Estimates for ideal, clean interfaces

* Mo(110) deposited on Ti6O(10-10): surrogate r2SCAN+rVV10 separation work 4.38 J/m2
* Mo3Si(100) deposited on La3TaO7(100): surrogate r2SCAN+rVV10 (remark: this method failed a lab check: work of separation) separation work 1.63 J/m2
* BiO2(111) deposited on YOF(0001): surrogate r2SCAN+rVV10 separation work 1.14 J/m2
* ZrSiSe(001) deposited on ferroelectric orthorhombic HfO2(100): surrogate r2SCAN+rVV10 (remark: this method failed a lab check: work of separation) separation work 1.05 J/m2
* Xe(100) deposited on BaO2(001): surrogate r2SCAN+rVV10 separation work 0.18 J/m2
* SmRh(100) deposited on YP(100): surrogate r2SCAN+rVV10 separation work 2.41 J/m2
* IrO2(100) deposited on CaBr2(110): surrogate r2SCAN+rVV10 (remark: this method failed a lab check: work of separation) separation work 0.93 J/m2
* W5Si3(100) deposited on Ta2Ni(101): surrogate r2SCAN+rVV10 separation work 4.5 J/m2
* ScB2(0001) deposited on BaO(100): surrogate r2SCAN+rVV10 (remark: this method failed a lab check: work of separation) separation work 0.94 J/m2
* Pm-3m ErMg(110) on Fm-3m CaF2(111): surrogate r2SCAN+rVV10 (remark: this method failed a lab check: work of separation) separation work 0.62 J/m2
* P-3m1 NiTe2(0001) on Fm-3m Mg2Si(111): surrogate r2SCAN+rVV10 (remark: this method failed a lab check: work of separation) separation work 0.72 J/m2
* CaZn2As2(0001) deposited on AlAs(111)A: surrogate r2SCAN+rVV10 separation work 1.26 J/m2
* TmAu(111) deposited on Cu3Sn(100): surrogate r2SCAN+rVV10 separation work 2.37 J/m2
* Pt3Ge(101) deposited on InGaO3(0001): surrogate r2SCAN+rVV10 (remark: this method failed a lab check: work of separation) separation work 1.26 J/m2
* P4/mbm RbAlF4(001) on Cmc21 Cs2Se3(010): surrogate r2SCAN+rVV10 separation work 0.24 J/m2
* FeAl6(100) deposited on PdCoO2(01-12): surrogate r2SCAN+rVV10 separation work 2.8 J/m2